Machine-learning estimates for real and hypothetical materials (not simulated directly):

According to ML-DFT-HSE06, monoclinic Li₂Ag₂Zn₂CeSiO₈ (space group P2₁, No. 4) has a predicted bandgap of 2.5 eV.

According to ML-DFT-HSE06, hexagonal Sr₂CoPdO₄ (space group P6₃22, No. 182) has a predicted bandgap of 2.4 eV.

At the ML-DFT-HSE06 level, tetragonal Zn₂SnSiP₄ (space group I4̄, No. 82) shows a predicted bandgap of 2.0 eV.

According to ML-DFT-HSE06, monoclinic Cs₃Na₃Mn₂F₁₃ (space group Cm, No. 8) has a predicted bandgap of 3.2 eV.

According to ML-DFT-HSE06, monoclinic Mg₂Cu₂USe₅ (space group C2/m, No. 12) has a predicted bandgap of 1.4 eV.

According to ML-GW (G0W0@r2SCAN), orthorhombic Zn₃Sb₂P₄ (space group Pna2₁, No. 33) has a predicted bandgap of 1.5 eV.

According to ML-DFT-HSE06, orthorhombic Ti₃OAg₃ (space group Cmcm, No. 63) has a predicted bandgap of 0.0 eV.

According to ML-DFT-HSE06, tetragonal CsAuS₂ (space group P4/mbm, No. 127) has a predicted bandgap of 2.1 eV.

At the ML-DD-r2SCANH level, Sr3CaCd4In4P4N16 (space group P31) shows a predicted bandgap of 2.6 eV.

According to ML-DFT-HSE06, monoclinic Li₄SrTeO₆ (space group C2, No. 5) has a predicted bandgap of 5.0 eV.

At the ML-DD-RSH-CAM with spin-orbit coupling level, triclinic Ca₂SiO₄ (space group P1, No. 1) shows a predicted bandgap of 8.1 eV.

According to ML-DFT-HSE06, monoclinic GdSiSe₃ (space group P2₁/c, No. 14) has a predicted bandgap of 2.7 eV.

According to ML-DFT-HSE06, orthorhombic Ca₄₇NiSn₁₆O₁₆ (space group Fmm2, No. 42) has a predicted bandgap of 0.4 eV.

At the ML-DFT-HSE06 level, triclinic Be₃Ga₄O₉ (space group P1̄, No. 2) shows a predicted bandgap of 5.2 eV.

According to ML-DFT-HSE06, triclinic Bi₆H₁₄Cl₂N₂O₂Zn (space group P1̄, No. 2) has a predicted bandgap of 2.2 eV.

At the ML-DFT-HSE06 level, monoclinic SrTa₂P₄ (space group P2₁/c, No. 14) shows a predicted bandgap of 0.0 eV.

At the ML-DFT-HSE06 level, hexagonal LuScPd (space group P6̄2m, No. 189) shows a predicted bandgap of 0.0 eV.

According to ML-DFT-HSE06, orthorhombic Gd₄HfZrO₁₀ (space group Cmcm, No. 63) has a predicted bandgap of 5.4 eV.

At the ML-DFT-HSE06 level, monoclinic K₆NbBr₇Cl₃ (space group Pm, No. 6) shows a predicted bandgap of 1.9 eV.

According to ML-DFT-HSE06, triclinic Na₄Li₂Te₆O₂₁ (space group P1, No. 1) has a predicted bandgap of 3.2 eV.

At the ML-DFT-HSE06 level, cubic HeAs₂O₃ (space group Fd3̄m, No. 227) shows a predicted bandgap of 5.4 eV.

At the ML-DFT-HSE06 level, C17H11LaO11 (space group P-1) shows a predicted bandgap of 3.9 eV.

At the ML-DFT-HSE06 level, tetragonal TaCO₄ (space group I4₁/a, No. 88) shows a predicted bandgap of 4.0 eV.

According to ML-DFT-HSE06, monoclinic ErPoCl₂ (space group C2/m, No. 12) (remark: 4f levels left out) has a predicted bandgap of 1.2 eV.